compound & space group & functional & shear modulus [GPa] \\
\hline
PbSiC2 & I-42d & ML-DFT (r2SCAN) & 115 \\
TbRuCu & Imma & ML-r2SCAN+rVV10 & 45.0 \\
ZnSbO3F & P-1 & ML-r2SCAN+rVV10 & 55 \\
KLa4NdTe6S2 & P1 & ML-r2SCAN+rVV10 & 19.8 \\